These calculated values have been blurred a little, so none is exact

approximate HSE06 run on cuprous oxide [Pn-3m], interstitial H adjacent to interstitial H (H_i–H_i) finished: binding energy of the complex (energy released on pairing) for EF at the VBM = 0.06 eV
approximate HSE06 run on beta-silicon nitride [P6_3/m], C-for-Si substitution adjacent to a Mg-for-Si substitution (C_Si–Mg_Si) finished: binding energy of the complex (energy released on pairing) for C_Si^× + Mg_Si′ -> (C_Si-Mg_Si)′ = 1.47 eV
approximate HSE06 run on β-gallium oxide, Li-for-Ga substitution adjacent to a Sn-for-Ga substitution (Li_Ga–Sn_Ga) finished: transition level ε(+/0) measured from the VBM = 0.8 eV
approximate HSE06 run on diamond-cubic germanium [Fd-3m], As substitutional adjacent to a B substitutional (As_Ge–B_Ge) finished: binding energy of the complex (energy released on pairing) for neutral defects = 1.73 eV
approximate HSE06 run on m-hafnium oxide, Nb-for-Hf substitution adjacent to a Sc-for-Hf substitution (Nb_Hf–Sc_Hf) finished: binding energy of the complex (energy released on pairing) for neutral defects = 4.17 eV
approximate r2SCAN run on LaAlO3 [R-3c], Ni migration by the interstitial mechanism, rhombohedral, charge +1, unpaired electrons: 1 finished: Em (3D) = 2.11 eV
approximate HSE06 run on aluminum nitride [P6_3mc], interstitial As diffusion, wurtzite, q = -1 finished: Em (3D) = 1.48 eV
approximate HSE06 run on 2H-tungsten diselenide, W monovacancy adjacent to interstitial H (V_W–H_i) (remark: at or just beyond a band edge in HSE06) finished: transition level ε(2-/3-) measured down from the CBM = 0.11 eV
approximate HSE06 run on C-type yttrium oxide, Al-for-Y substitution adjacent to an Al-for-Y substitution (Al_Y–Al_Y) (remark: the host may rearrange around Al_Y–Al_Y(+2)) finished: binding energy of the complex (energy released on pairing) for Fermi level at the host's own trapped hole's level = -0.38 eV
approximate HSE06 run on h-boron nitride [P6_3/mmc], C-for-N substitution adjacent to a Si-for-B substitution (C_N–Si_B) (remark: C_N–Si_B(-2) may not be converged) finished: binding energy of the complex (energy released on pairing) for C_N′ + Si_B′ -> (C_N-Si_B)′′ = -0.16 eV
approximate HSE06 run on monoclinic zirconia, Ca-for-Zr substitution adjacent to a Sc-for-Zr substitution (Ca_Zr–Sc_Zr) finished: binding energy of the complex (energy released on pairing) for EF at the CBM = -0.38 eV
approximate HSE06 run on 3C-silicon carbide, N-for-C substitution adjacent to a Si monovacancy (N_C–V_Si) (remark: v_Si can rearrange into a lower defect) finished: binding energy of the complex (energy released on pairing) for N_C^• + V_Si′ -> (N_C-V_Si)^× = 2.17 eV
approximate HSE06 run on zinc blende GeSi, C-for-Si substitution adjacent to interstitial F (C_Si–F_i), ordered arrangement of the alloy atoms (remark: the host may rearrange around C_Si–F_i(0); C_Si(0) can rearrange into a lower defect; F_i can rearrange into a lower defect) finished: binding energy of the complex (energy released on pairing) for neutral defects = 0.37 eV
approximate HSE06 run on calcium fluoride [Fm-3m], Y-for-Ca substitution adjacent to interstitial H (Y_Ca–H_i) (remark: the host may rearrange around Y_Ca–H_i(-1); the host may rearrange around Y_Ca–H_i(-2)) finished: transition level ε(-/2-) measured down from the CBM = 0.28 eV
approximate HSE06 run on HfZrO4 [Pc], Ga on Hf's site next to Ti on Hf's site, an ordered alloy finished: binding energy of the complex (energy released on pairing) for neutral defects = 0.26 eV
approximate r2SCAN run on gallium nitride [P6_3mc], interstitial Pd diffusion, wurtzite, q = 0 finished: migration barrier in the (0 0 1) plane = 0.9 eV
approximate HSE06 run on c-silicon, In substitutional adjacent to interstitial Ni (In_Si–Ni_i) finished: binding energy of the complex (energy released on pairing) for In_Si^× + Ni_i^× -> (In_Si-Ni_i)^× = 0.6 eV
approximate HSE06 run on rutile tin dioxide [P4_2/mnm], Ta-for-Sn substitution adjacent to a Zn-for-Sn substitution (Ta_Sn–Zn_Sn) finished: transition level ε(0/-) measured from the VBM = 0.29 eV
approximate HSE06 run on alumina [C2/m], interstitial Fe diffusion, θ-phase, q = +3, unpaired electrons: 5 finished: energy barrier for migration along [0 1 0] = 1.01 eV
approximate HSE06 run on zinc blende gallium phosphide, Cd-for-Ga substitution adjacent to an O-for-P substitution (Cd_Ga–O_P) finished: binding energy of the complex (energy released on pairing) for Cd_Ga′ + O_P′ -> (Cd_Ga-O_P)′′ = 0.51 eV
approximate HSE06 run on alpha-quartz silica [P3_221], As-for-Si substitution adjacent to a P-for-Si substitution (As_Si–P_Si) (remark: the host may rearrange around As_Si–P_Si(-2)) finished: binding energy of the complex (energy released on pairing) for EF at the CBM = -0.16 eV